Q: What does ML-r2SCAN+SOC give for C13H14O6 in P-1?
A: The electronic band gap at the r2SCAN+SOC level is 2.86 eV.

Task: estimate the ML-r2SCAN+SOC result for CrCsYBr6 in P312, no. 149.
Answer: electronic band gap at the r2SCAN+SOC level 1.09 eV

Task: estimate the ML-r2SCAN+SOC result for Ba6SbAs2P in P21/c, no. 14.
Answer: electronic band gap at the r2SCAN+SOC level 1.05 eV

Task: estimate the ML-r2SCAN+SOC result for NaInS2O6 in Pnma, no. 62.
Answer: electronic band gap at the r2SCAN+SOC level 4.18 eV